Calculated results with some random noise added

Compound & Space group & Case & Functional & Remark & Result \\
\hline
sphalerite-type CdTe & - & H–Cl defect pair (Hᵢ–Cl(Te)) & approximate HSE & - & binding energy (positive if they attract) (Cl_Te(+1) + H_i(-1) → Cl_Te–H_i(0)) 1.18 eV \\
cubic Y₂O₃ & - & vacancy–Ge defect pair (V(Y)–Ge(Y)) & approximate HSE & Ge_Y–v_Y(+2) can rearrange into a lower defect; the host may rearrange around Ge_Y–v_Y(+2); a lower state of Ge_Y–v_Y(+2) may be missing; the host may rearrange around v_Y(+2); a lower state of v_Y(+2) may be missing & binding energy (positive if they attract) (Fermi level at the host's own trapped hole's level) 0.66 eV \\
alpha-Al₂O₃ & R-3c, no. 167 & Zn–N defect pair (Zn(Al)–N(O)) & approximate HSE & the host may rearrange around N_O–Zn_Al(+3) & transition level above valence band (+3/+2) 0.42 eV \\
monoclinic HfO₂ & - & vacancy–Sn defect pair (V(Hf)–Sn(Hf)) & approximate HSE & the host may rearrange around Sn_Hf–v_Hf(-2); Sn_Hf–v_Hf can rearrange into a lower defect; the host may rearrange around v_Hf(-2) & binding energy (positive if they attract) (Sn_Hf(0) + v_Hf(-2) → Sn_Hf–v_Hf(-2)) 0.5 eV \\